orthorhombic Sr<sub>2</sub>SiS<sub>4</sub> [Pnma]; ML-HSE06; optical dielectric constant: 3.87
orthorhombic GaAlP<sub>2</sub>O<sub>8</sub> [P222]; ML-r²SCAN and r²SCAN+rVV10; optical dielectric constant: 2.30
triclinic C<sub>13</sub>H<sub>13</sub>N<sub>5</sub>S [P-1]; ML-r²SCAN; ion-clamped dielectric constant (r²SCAN): 3.13
triclinic Ca<sub>4</sub>ZrTi<sub>3</sub>Mn<sub>4</sub>O<sub>20</sub> [P-1]; ML-PBE0; optical dielectric constant: 5.41
tetragonal SrMnF<sub>4</sub> [I4/mcm]; ML-r²SCAN+U and HSE06; optical dielectric constant: 2.18
orthorhombic BaI<sub>2</sub> [Pnma]; ML-r²SCAN+rVV10 and PBEsol+U; optical dielectric constant: 4.29
rhombohedral CaMnFe<sub>4</sub>O<sub>8</sub> [R3m]; ML-HSE06; optical dielectric constant: 4.82
monoclinic InNbO<sub>3</sub> [C2/m]; ML-HSE06; optical dielectric constant: 5.51
tetragonal K<sub>6</sub>Ba<sub>4</sub>Na<sub>2</sub>Si<sub>3</sub>GeS<sub>16</sub> [P-4]; ML-r²SCAN; ion-clamped dielectric constant (r²SCAN): 3.92
CuAlGeSe4 [I-4]; ML-r²SCAN; optical dielectric constant: 8.01
monoclinic NaRaPO<sub>4</sub> [Cc]; ML-r²SCAN; optical dielectric constant: 2.69
monoclinic TlGaS<sub>3</sub> [P2<sub>1</sub>/c]; ML-HSE06; optical dielectric constant: 5.77